Neural-network predictions for known or invented materials.

With ML-r²SCAN, we obtain for In₄As₃Se (No. 65) a volume of 23.8 Å³/atom.

With ML-r²SCAN, we obtain for Ti8ReN6Sb2 (Pc) a volume of 12.7 Å³/atom.

With ML-r2SCAN+rVV10, we obtain for BaYAgSeS₂ (No. 14) a volume of 25.2 Å³/atom.

With ML-r²SCAN, we obtain for CaY₂In₄Ag₂Pb₅ (No. 65) a volume of 26.7 Å³/atom.

With ML-r2SCAN+rVV10, we obtain for Al₃Sn₂Hg₆As₃S₁₈ (No. 7) a volume of 24.0 Å³/atom.

Calculations on Gd₃BiO₄I₄ (No. 38) with ML-r2SCAN+rVV10 yield a volume of 24.2 Å³/atom.

With ML-rev-vdW-DF2, we obtain for YPaS₄ (No. 12) a volume of 27.2 Å³/atom.

With ML-HSE, we obtain for Ag2CdTiS4 (I-4) a volume of 23.3 Å³/atom.